Estimated by a model fitted to DFT

Q: What does ML-HSE06 give for Y in place of one B atom beside O in place of one N atom in h-BN (P63/mmc) (remark: shallow levels aren't counted)?
A: The ε(0/-1) above the valence band maximum is 5.05 eV.

Task: estimate the estimated HSE06 result for a complex of a C_O substitution and substitutional P on the N sublattice in sinoite (Si2N2O) (remark: shallow levels aren't counted).
Answer: (+2/+1) level measured from the valence band maximum 0.79 eV

Q: What does ML-HSE06 give for Ca at a site normally held by Mg in the first coordination shell of Hf on the Mg sublattice in rock-salt MgO (remark: shallow levels aren't counted)?
A: The ε(+2/+1) referenced to the valence band edge is 5.21 eV.

Q: What does estimated HSE06 give for La substituting for Sn and Ga occupying one Sn site side by side in α-SnO (remark: shallow levels aren't counted)?
A: The (0/-2) level measured from the valence band maximum is 0.6 eV.

Q: What does surrogate HSE06 give for the first-neighbour pair formed by a vacant Ga site and the In-on-Ga substitution in zinc-blende GaP (remark: shallow levels aren't counted)?
A: The -1/-2 level relative to the VBM is 0.83 eV.

Q: What does ML-estimated HSE06 give for the nearest-neighbour pair of the Mn_i defect and a single N atom replacing Si in silicon (remark: shallow levels aren't counted)?
A: The +1/0 thermodynamic level (from VBM) is 0.54 eV.

Q: What does ML-HSE06 give for the Si_O-Ni_i pair in monoclinic HfO2 (remark: shallow levels aren't counted)?
A: The +8/+6 ionization level above the VBM is 1.3 eV.

Task: estimate the estimated HSE06 result for Cl on O's site next to S on O's site in α-Al2O3 (remark: shallow levels aren't counted).
Answer: ε(+1/-1) above the valence band maximum 7.65 eV

Task: estimate the ML-HSE06 result for the S-on-As substitution adjacent to Ge substituting for Al in zinc-blende AlAs (remark: shallow levels aren't counted).
Answer: transition level above valence band (+1/0) 1.57 eV

Task: estimate the surrogate HSE06 result for Li on Ga's site next to Nb on Ga's site in β-Ga2O3 (remark: shallow levels aren't counted).
Answer: ε(+2/+1) − E_V 0.6 eV

Q: What does surrogate HSE06 give for the F_C-F_C pair in 4H-SiC (remark: shallow levels aren't counted)?
A: The transition level above valence band (+4/+2) is 0.7 eV.

Q: What does ML-estimated HSE06 give for interstitial H next to interstitial Ni in rhombohedral LaAlO3 (R-3c) (remark: shallow levels aren't counted)?
A: The energy of the +1/-1 transition above the valence band top is 4.3 eV.

Task: estimate the ML-estimated HSE06 result for Ta at a site normally held by Sn and Cu substituting for Sn on neighbouring sites in cassiterite (SnO2) (remark: shallow levels aren't counted).
Answer: +1/0 charge-state transition energy above the VBM 0.48 eV

Q: What does estimated HSE06 give for one Sn atom in place of a host Ge atom in the first coordination shell of Mg on the Si sublattice in zinc-blende SiGe (an ordered alloy) (remark: shallow levels aren't counted)?
A: The transition level above valence band (0/-1) is 0.27 eV.

Q: What does ML-HSE06 give for a complex of interstitial Na and As occupying one Si site at nearest-neighbour separation in α-quartz SiO2 (P3221) (remark: shallow levels aren't counted)?
A: The ε(0/-2) above the valence band maximum is 7.19 eV.

Task: estimate the estimated HSE06 result for the 1NN complex of P on the O sublattice with the F-on-O substitution in bixbyite In2O3 (Ia-3) (remark: shallow levels aren't counted).
Answer: +2/0 charge-state transition energy above the VBM 1.72 eV

Q: What does ML-HSE06 give for arsenic at a fluorine site paired with carbon at a fluorine site in fluorite CaF2 (remark: shallow levels aren't counted)?
A: The transition level above valence band (+2/+1) is 4.17 eV.

Task: estimate the estimated HSE06 result for the first-neighbour pair formed by Sr occupying one Ga site and interstitial Li in wurtzite GaN (P63mc) (remark: shallow levels aren't counted).
Answer: location of ε(+1/0) above the valence band edge 0.33 eV

Task: estimate the estimated HSE06 result for zirconium at a hafnium site beside strontium in place of one silicon atom in hafnon (HfSiO4) (remark: shallow levels aren't counted).
Answer: energy of the +3/+2 transition above the valence band top 0.13 eV

Q: What does ML-HSE06 give for the first-neighbour pair formed by F at a site normally held by S and Sn at a site normally held by Mo in bulk 2H-MoS2 (remark: shallow levels aren't counted)?
A: The transition level above valence band (-1/-2) is 1.37 eV.

Task: estimate the ML-predicted HSE06 result for Cu on Zn's site next to Cu on Zn's site in wurtzite ZnO (remark: shallow levels aren't counted).
Answer: +1/0 level relative to the VBM 0.23 eV

Q: What does estimated HSE06 give for the first-neighbour pair formed by substitutional Al on the Zr site and the V_O defect in HfZrO4 (Pc) (an ordered alloy) (remark: shallow levels aren't counted)?
A: The 0/-1 level relative to the VBM is 4.37 eV.

Q: What does estimated HSE06 give for Ge on the C site next to a Mn atom at an interstitial site in diamond (C) (remark: shallow levels aren't counted)?
A: The transition level above valence band (+1/0) is 3.91 eV.

Q: What does ML-HSE06 give for a complex of substitutional La on the Al sublattice and a N atom at an interstitial site in wurtzite AlN (remark: shallow levels aren't counted)?
A: The ε(+1/0) above the valence band maximum is 2 eV.

Task: estimate the surrogate HSE06 result for the nearest-neighbour configuration of the Be_Si substitutional defect and Y at a site normally held by Zr in zircon-type ZrSiO4 (remark: shallow levels aren't counted).
Answer: ε(-1/-2) referenced to the valence band edge 1.84 eV

Q: What does surrogate HSE06 give for Hf occupying one Ga site next to substitutional Fe on the Ga site in ZB GaAs (remark: shallow levels aren't counted)?
A: The +1/0 level, VBM-referenced is 0.22 eV.

Task: estimate the surrogate HSE06 result for nickel replacing a titanium atom next to a selenium atom occupying an oxygen site in anatase TiO2 (remark: shallow levels aren't counted).
Answer: E(+6/+4) − E_VBM 1.12 eV

Q: What does estimated HSE06 give for the Mg_Zn-H_i pair in zinc-blende ZnTe (remark: shallow levels aren't counted)?
A: The location of ε(+1/-1) above the valence band edge is 1.15 eV.

Q: What does ML-HSE06 give for a complex of a C atom occupying an O site and Sr in place of one La atom in hexagonal La2O3 (P-3m1) (remark: shallow levels aren't counted)?
A: The transition level above valence band (0/-1) is 3.22 eV.

Q: What does ML-predicted HSE06 give for Ti on Cu's site next to interstitial H in cuprite Cu2O (remark: shallow levels aren't counted)?
A: The transition level above valence band (+2/+1) is 0.08 eV.

Task: estimate the ML-estimated HSE06 result for the Ga_O-Ti_Ge complex in rutile GeO2 (P42/mnm) (remark: shallow levels aren't counted).
Answer: +3/+1 charge-state transition energy above the VBM 1.89 eV